Surrogate-model predictions

We ran ML-predicted hybrid DFT (HSE06) on Cl on N's site next to Ta on Al's site in wurtzite AlN in P63mc and found that its pairing energy (Cl$_{\mathrm{N}}^{0}$ + Ta$_{\mathrm{Al}}^{0}$ -> (Cl$_{\mathrm{N}}$–Ta$_{\mathrm{Al}}$)$^{0}$, positive means attraction) is 1.95 eV.